Estimates from a network trained on simulations for real and hypothetical materials (not calculations).

| compound | symmetry | case | theory | remark | result |
|---|---|---|---|---|---|
| triclinic NiNbO₃F | No. 2 | - | ML-r2SCAN and HSE06 | - | static k value 12 |
| orthorhombic Ba₅Ag₂AuO | No. 36 | - | ML-PBEsol | - | formation energy -0.8 eV per atom |
| ZrOs on 4H-SiC(000-1) | - | - | ML-r2SCAN with HSE06 band edges | this method failed a lab check | n-type Schottky barrier height 1.8 eV |
| monoclinic ZrO₂(110) contacted by cubic ZrMo₂(111) | - | - | ML-r2SCAN+rVV10 with HSE06 band edges | this method failed a lab check | n-type Schottky barrier height 1.0 eV |
| amorphous SiO₂–HfO₂ dielectric stack incorporating a layer of Ac–Ge–O with cation fractions of 50% Ac and 50% Ge | - | - | ML-r2SCAN | a learned potential made the glass; this method failed a lab check; the HfO2 is largely crystalline | change in threshold voltage -0.41 V |
| monoclinic Cd₅In₂Sn₅O₁₈ | No. 11 | Cd(In) center, at the defect's most favorable μ limit | ML-r2SCAN with HSE06 band edges | further charges may be stable | ΔHf (EF = E_VBM + Eg/2) 1.4 eV |
| monoclinic Cu₂OF₃ | No. 6 | - | ML-PBEsol+U | - | optical dielectric constant 6.9 |
| HfRh₃ in contact with N-terminated diamond(110) | - | - | ML-r2SCAN with HSE06 band edges | this method failed a lab check | n-type Schottky barrier height 2.6 eV |
| TlMnVCl6 | C2 | - | ML-r2SCAN+U+rVV10 | - | average electron effective mass 5 mₑ |
| film of orthorhombic BeSiN₂(010) on cubic AlP(110) | - | - | ML-r2SCAN+rVV10 with HSE06 band edges | - | valence-band offset (film minus the substrate) -1.8 eV |
| tetragonal GeO₂(110)/cubic MnS(100) | - | - | ML-r2SCAN+rVV10 | this method failed a lab check | interfacial work of separation 0.8 J m⁻² |
| CsGa2P5O16 | Pc | - | ML-r2SCAN | - | formation energy -2.4 eV per atom |
| rhombohedral Zr₃Al₈Ni₃Sn₂Ru₃ | No. 166 | (011̄2) face | an ML model of the study of adsorption in HSE06 (starting from r2SCAN's structures) | - | HSE06 adsorption energy of H₂O -0.9 eV |
| GaAs₀.₁₈₇₅Sb₀.₈₁₂₅/In₀.₅Al₀.₅As₀.₉₃₇₅Sb₀.₀₆₂₅, pseudomorphic on Al₀.₈₁₂₅Ga₀.₁₈₇₅Sb(001) | - | - | ML-HSE06+SOC | this method failed a lab check | conduction-band offset (second layer minus the first layer) 0.0 eV |
| CsRbCdBr4 | P21/m | - | ML-r2SCAN+rVV10 | - | effective hole mass 1.4 mₑ |
| ML HfSe₂ on a HfN(100) electrode | - | - | ML-r2SCAN+rVV10 | - | Wad (unrelaxed) 1.6 J m⁻² |